Estimates, from a fitted model

Each compound, then its ML-estimated CTE [10⁻⁶/K]
Na2La2Co2O7, 13
Ti₃Sb₄O₁₂, 10
CsAlSi2GeO8, 6.8
HfC₀.₅₈₀₂Ge₀.₃₈₆₈, 7.6
TmTa₂P₂, 8
LaBiO₃, 12
Si₀.₆₈Ge₀.₃₂, 3.5
BeO₅Ti₂, 9